monoclinic In₂CuB₈O₁₆ (P2₁/c) | ML-r²SCAN (remark: without LO-TO splitting) | highest-frequency Γ mode without LO–TO splitting: 1494 cm^-1